Re: ML-estimated band-gap energy of BaMg2Cu4MoO10
It's 1.68 eV.
The room-temperature ML-estimated bulk modulus of Na2ZnF4 is 50.1 GPa.
Likewise, KTeTl possesses an ML-estimated thermal conductivity of 1.2 W/mK.
Zn3Er4Pb2O11 | ML-estimated bandgap | 2.9 eV